Neural-network predictions for known or invented materials (not calculations):

ML-r2SCAN+rVV10 with HSE06 band edges run on MgCa5Te6 [No. 12], Al_Mg defect, growth conditions most conducive to defect formation (remark: further charges may be stable) finished: defect formation enthalpy with the Fermi energy at midgap = 1.0 eV
ML-r2SCAN, quasi-harmonic to first order run on Zn2Ga15Bi2Te3Pt3 [No. 156] finished: mean linear thermal expansion coefficient at room temperature from r2SCAN = 12 10⁻⁶/K
ML-r²SCAN run on (311) AlK2F5 surface [No. 63], from the bulk band edges finished: E_vac − E_VBM = 8.1 eV
ML-r²SCAN run on RuCr2C [No. 160] finished: bulk elastic modulus = 231 GPa
ML-HSE run on PaTlLiS3 [No. 63] finished: electronic part of the relative permittivity (εel) = 5.6
ML-r²SCAN run on Mn in Pd at 600 K finished: grain-boundary segregation free energy ΔG_seg = 0.0 eV
ML-r2SCAN+rVV10 run on ordered HgTe0.75S0.25 [No. 160] finished: G = 12 GPa
an ML model of a dielectric-dependent hybrid + SOC run on PbSnO3/BaxPb1−xHfO3 (x = 0.5) heterojunction, pseudomorphic on NaNbO3(001) (remark: this method failed a lab check) finished: valence band step from the second layer to the first layer = -0.1 eV
ML-HSE06 + SOC run on In0.0625Al0.8125Ga0.125As/In0.125Ga0.875As0.6875P0.3125 on GaAs(001) (remark: this method failed a lab check) finished: conduction band step from the first layer to the second layer = -0.2 eV
ML-GGA-PBEsol run on Re8WC [No. 160] finished: bulk elastic modulus = 367 GPa
ML-r2SCAN with HSE06's shift run on Sc0.53Mg0.47O1.265 glass (remark: a learned potential made the glass; this method failed a lab check) finished: predicted Tauc gap energy ET = 5.3 eV
an ML model of the study of adsorption in HSE06 (starting from r2SCAN's structures) run on Ta16CuGe4C8Se8 [R3m], (0001) surface finished: E_ads(O) from HSE06 = 2.9 eV